Machine-learning estimates, not calculations

* face-centered cubic Ag(100) on top of tetragonal ZnGeAs₂(100): estimated r2SCAN+rVV10 (remark: this method failed a lab check: work of separation) work of separation 1.29 J/m^2
* cubic MgS(100) on top of hexagonal CdSe(112̄0): estimated r2SCAN+rVV10 work of separation 0.34 J/m^2
* Pm-3m PrCd(111) on Amm2 BaTiO3(100): estimated r2SCAN+rVV10 (remark: this method failed a lab check: work of separation) work of separation 2.33 J/m^2
* Pm-3m YZn(110) on I4/mmm Nd2O2Te(103): estimated r2SCAN+rVV10 (remark: this method failed a lab check: work of separation) work of separation 1.26 J/m^2
* tetragonal PdHg(110) on top of hexagonal CdSe(0001)B: estimated r2SCAN+rVV10 (remark: this method failed a lab check: work of separation) work of separation 0.97 J/m^2
* P63/mmc AuSn(10-11) on Im-3m W(100): estimated r2SCAN+rVV10 work of separation 3.74 J/m^2
* Pm-3m RbAu(110) on I-42d AgGaSe2(110): estimated r2SCAN+rVV10 work of separation 0.78 J/m^2
* Fm-3m Rh2P(100) on C2/m Gd3BiO3(100): estimated r2SCAN+rVV10 (remark: this method failed a lab check: work of separation) work of separation 2.9 J/m^2